NdZn(110)/MgO(100) contact by ML-r2SCAN+rVV10 with HSE06 band edges (remark: this method failed a lab check; 4f levels left out) → Ec − EF at the interface 2.4 eV
Rh(110)/polar orthorhombic ZrO2(110) contact, coincidence cell 2 by ML-r2SCAN+rVV10 with HSE06 band edges (remark: this method failed a lab check) → Ec − EF at the interface 2.3 eV
P-6m2 WN(0001) on I-42d AgGaS2(110), fit 4 by ML-r2SCAN+rVV10 with HSE06 band edges (remark: this method failed a lab check) → Ec − EF at the interface 0.3 eV
HfB12(100)/ZnO(10-10) contact by ML-r2SCAN+rVV10 with HSE06 band edges (remark: this method failed a lab check) → Ec − EF at the interface -0.1 eV
Pt3Ge(101)/Sb2S3(101) contact by ML-r2SCAN+rVV10 with HSE06 band edges (remark: this method failed a lab check) → Ec − EF at the interface 0.9 eV
Rh2P(110)/B6As(10-11) contact by ML-r2SCAN+rVV10 with HSE06 band edges (remark: this method failed a lab check) → Ec − EF at the interface 1.7 eV
Mo2C(101)/MoSe2(0001) contact by ML-r2SCAN+rVV10 with HSE06 band edges (remark: this method failed a lab check) → Ec − EF at the interface 0.5 eV
Pt(111)/LaYO3(100) contact, coincidence cell 2 by ML-r2SCAN+rVV10 with HSE06 band edges (remark: this method failed a lab check) → Ec − EF at the interface 3.7 eV
V(100)/AlGaN2(010) [wurtzite (10-10)] contact by ML-r2SCAN+rVV10 with HSE06 band edges (remark: this method failed a lab check) → Ec − EF at the interface 1.6 eV
Ni(110)/PbSe(100) contact by ML-r2SCAN+rVV10 with HSE06 band edges (remark: this method failed a lab check) → Ec − EF at the interface -0.2 eV
Zr9S2(001)/RuS2(100) contact by ML-r2SCAN+rVV10 with HSE06 band edges (remark: this method failed a lab check) → Ec − EF at the interface 0.2 eV
Fm-3m Al(110) on P42/mnm SnO2(100) by ML-r2SCAN+rVV10 with HSE06 band edges (remark: this method failed a lab check) → Ec − EF at the interface -0.6 eV